# Neural-network predictions for possibly hypothetical materials (not first-principles results)

With ML-r²SCAN, we obtain for InMg7O5 (Imm2, #44) an intensity reflection coefficient at 633 nm of 46 %.

With ML-r2SCAN+rVV10, we obtain for Ag2MgSbS4 (I-42m) an intensity reflection coefficient at 633 nm of 22 %.

With ML-r²SCAN, we obtain for ZnPd12Sb3 (P4/mmm, #123) an intensity reflection coefficient at 633 nm of 66 %.

With ML-r²SCAN, we obtain for Re7GeIr42Pd3Rh7 (R-3, #148) an intensity reflection coefficient at 633 nm of 71 %.

With ML-r²SCAN, we obtain for BeHo2Ge2 (P4/mbm, #127) an intensity reflection coefficient at 633 nm of 46 %.

With ML-r²SCAN, we obtain for Sr2Pt4Ag3Sb (P-4m2) an intensity reflection coefficient at 633 nm of 55 %.

With ML-r2SCAN+U, we obtain for YZn3Co6Ir2O18 (Im-3) an intensity reflection coefficient at 633 nm of 23 %.

Calculations on In2Au10Y (Fmmm, #69) with ML-r²SCAN yield an intensity reflection coefficient at 633 nm of 73 %.

With ML-r²SCAN, we obtain for Sr2Pd2Cu (Pmmm) an intensity reflection coefficient at 633 nm of 46 %.

With ML-r²SCAN, we obtain for Ga3ScCa (Cmcm, #63) an intensity reflection coefficient at 633 nm of 51 %.

Calculations on SnLu2N (P6_3/mmc, #194) with ML-r²SCAN yield an intensity reflection coefficient at 633 nm of 55 %.

With ML-r²SCAN, we obtain for Co2SnY4Se (P-6m2, #187) an intensity reflection coefficient at 633 nm of 46 %.